Machine-learning estimates

With ML-r²SCAN, we obtain for a solid solution of nitrogen in aluminum at a temperature of 550 K a free energy of segregation to grain boundaries of -0.4 eV.
With ML-r²SCAN+rVV10, we obtain for the (201̄) face of KBaSi₂As₃ in #12 an ionization potential of 3.3 eV.